Estimates, from a fitted model

For each compound: ML-estimated band gap [electron volts]; ML-estimated melting temperature [K]
BaCu2Ge0.2Sn0.8Se4 (P3_1) 1.64 1100
Fe2.7Ga0.3O4 1.87 1700
CuGa0.81Cr0.19O2 2.74 1700
Cs3CoO3 1.55 970
ErAsSe2O 1.14 1200
Sm6Mo10O39 3.58 1400
PdBi2S4O16 2.16 860
Dy2Te3Pt2Se3O19 2.68 1100
InCl3 5.10 680
NaCd0.9Mg0.1P (F-43m) 1.23 1100
GaCCl7 5.28 250
SrPbTiS4 1.48 1300
SrPd2Se5 0.98 1100
Zn0.986Te0.755La0.0207Sb0.2383 1.47 1400
CuSnO3 2.73 1700
NaInS1.6Se0.4 2.87 1200
Li0.69Zn0.2Ge1.8Ga0.31N3 3.52 1600
InP0.78Sb0.22 0.90 1100
Cu0.04Zn0.96S (P6_3mc) 3.31 1800
AgNb3(TeO6)2 3.09 1200
BeSb2Zn2 0.48 1000
LiGeP 1.24 1000
ZnBi2Cl2O3 2.93 1000
MnH4F2O2 5.95 560